In place of calculations or measurements, all entries below give a machine-learned model's estimate of what the named method would yield. Some random noise has been added.

For the Ag (001)/TiC (001) interface with 1.2e15 atoms/cm² of manganese (remark: not checked against measurements), we find the ML-predicted r²SCAN interfacial work of separation (both surfaces relaxed, impurity retained by the one that binds it more strongly) to be 2.49 J/m^2.
Next is Nb (110) bonded to Ti-terminated Ti<sub>2</sub>AlN (0001) with 6.5 atoms/nm² of aluminum in between (remark: not checked against measurements), where ML-predicted r²SCAN puts the film-substrate work of separation (including relaxation, with the impurity remaining on the surface where it is more stable) at 2.99 J/m^2.
If ML-predicted r²SCAN+rVV10 is used for WO<sub>3</sub> (010) covered first with carbon at an areal density of 10.8 nm^-2 and then with CuPd (110) (remark: this method failed a lab check: a work of adhesion's change between two substrates), the resulting work of adhesion (energy per area to part the interface into relaxed surfaces, leaving the impurity where the energy is lower) is 0.72 J/m^2.
Going by ML-predicted r²SCAN+rVV10, the relaxed work of adhesion for Pt (111) on ZnO (11-20) with 2.3e14 atoms/cm² of carbon where the two meet (remark: this method failed a lab check: a work of adhesion's change between two substrates) should be about 2.02 J/m^2.
Within the ML-predicted r²SCAN+rVV10 approximation, the impurity-modified work of separation for the interface between Ag (111) and TiN (110) containing oxygen impurities at 3.3e14 cm⁻² (remark: this method has passed no lab check, and failed one on pairs that react) takes the value 1.11 J/m^2.
Note that the ML-predicted r²SCAN relaxed work of adhesion for the interface between Al (001) and HfC (110) containing 12.1 atoms of titanium per square nanometre (remark: not checked against measurements) is 3.6 J/m^2.
System: a film of Co (0001) on corundum-structured In<sub>2</sub>O<sub>3</sub> (01-12) with 10.2 boron atoms per square nanometre at the interface (remark: not checked against measurements); functional: ML-predicted r²SCAN; relaxed adhesion energy (work per area to split the interface, minimized over which surface keeps the impurity): 2.4 J/m^2.
With ML-predicted r²SCAN, the work of adhesion (energy per area to part the interface into relaxed surfaces, leaving the impurity where the energy is lower) for Au (111)/Nb-terminated NbB<sub>2</sub> (0001) with a sheet density of 6.0e14 silicon atoms per cm² between film and substrate (remark: not checked against measurements) is 2.39 J/m^2.
According to ML-predicted r²SCAN+rVV10, the work of separation for the Mg (0001)/W-terminated W<sub>2</sub>B (001) junction incorporating 4.9 atoms of sulfur per square nanometre (remark: this method has passed no lab check, and failed one on pairs that react) equals 1.71 J/m^2.
The interfacial work of separation (both surfaces relaxed, impurity retained by the one that binds it more strongly) obtained with ML-predicted r²SCAN for Al (001) in contact with polar orthorhombic hafnia-structured ZrO<sub>2</sub> (100) across an interface containing 1 ML of chlorine (remark: not checked against measurements) is about 0.5 J/m^2.
According to ML-predicted r²SCAN, the impurity-modified work of separation for the Pb (001)/WO<sub>2</sub> (111) boundary decorated with a sheet density of 7.3e14 magnesium atoms per cm² (remark: not checked against measurements) equals 1.0 J/m^2.
ML-predicted r²SCAN+rVV10 | the Rh (001)-on-corundum-structured Ga<sub>2</sub>O<sub>3</sub> (11-20) interface carrying hydrogen impurities at 1.2e15 cm⁻² (remark: this method failed a lab check: a work of adhesion's change between two substrates) | relaxed separation energy per unit area | 1.18 J/m^2
ML-predicted r²SCAN predicts the separation energy per unit area (after relaxation, impurity kept on the side that minimizes the energy) for an interface holding an amount of fluorine equivalent to 1/4 ML between CuPd (110) and tetragonal zirconia-structured HfO<sub>2</sub> (101) (remark: not checked against measurements) to be 0.94 J/m^2.
